PtZrSi (space group P2/m, monoclinic)
functional: ML-r2SCAN
ħω_p: 2.1 eV

Ga2BaSc6 (space group P-62m, hexagonal)
functional: ML-r2SCAN
ħω_p: 2.0 eV